Approximate values from a learned model (not simulated directly).

| Crystal | Method | Unrelaxed work of separation [J/m²] |
|---|---|---|
| Ag(110)/single-layer PdSe<sub>2</sub> contact | ML-r2SCAN+rVV10 | 1.00 |
| Ag(111)/single-layer GaSe contact | ML-r2SCAN+rVV10 | 0.50 |
| ZrC(100)/single-layer Bi<sub>2</sub>Se<sub>3</sub> contact | ML-r2SCAN+rVV10 | 0.57 |
| monolayer MoSi2N4 on Pt3Sn(111) | ML-r2SCAN+rVV10 | 0.47 |
| PtTe<sub>2</sub>/single-layer α-In<sub>2</sub>Se<sub>3</sub> (octahedral In down) contact | ML-r2SCAN+rVV10 | 0.35 |
| Ag(100)/single-layer Sb<sub>2</sub>Te<sub>3</sub> contact | ML-r2SCAN+rVV10 | 0.85 |
| Ag(111)/single-layer MoSe<sub>2</sub> contact | ML-r2SCAN+rVV10 | 0.71 |
| monolayer MoSi2N4 on Ga(010) | ML-r2SCAN+rVV10 | 0.25 |
| monolayer α-In2Se3 (octahedral In down) on Mg(0001) | ML-r2SCAN+rVV10 | 3.43 |
| Mo(100)/single-layer SnSe contact | ML-r2SCAN+rVV10 | 4.35 |
| VTe<sub>2</sub>/single-layer phosphorene contact | ML-r2SCAN+rVV10 | 0.30 |
| Rh(100)/single-layer BiOBr contact | ML-r2SCAN+rVV10 | 0.76 |
| monolayer α-In2Se3 (octahedral In down) on Au(100) | ML-r2SCAN+rVV10 | 0.85 |
| Cu<sub>3</sub>Au(111)/single-layer WSSe (Se side down) contact | ML-r2SCAN+rVV10 | 0.65 |
| NbS<sub>2</sub>/single-layer BiOCl contact | ML-r2SCAN+rVV10 | 0.22 |
| PdBi<sub>2</sub>/single-layer BiOCl contact | ML-r2SCAN+rVV10 | 0.27 |